Approximate values from a learned model for possibly hypothetical materials (not first-principles results):

Compound	Space group	Case	Method	Remark	Result
W3Mo on amorphous HfSiO4	-	-	ML-r²SCAN	a learned potential made the glass	unrelaxed work of separation 1.81 J/m²
Bi2O2Se	Pnnm	(101) surface	ML-r²SCAN+rVV10	-	ionization potential 4.66 eV
yttrium copper indium selenide Y2CuInSe4	Cmcm	-	ML-r²SCAN+rVV10	-	predicted band gap 0.79 eV
amorphous Sc52Si38Y7Ti3 oxide	-	-	ML-r²SCAN	a learned potential made the glass	predicted gap with tail states 3.89 eV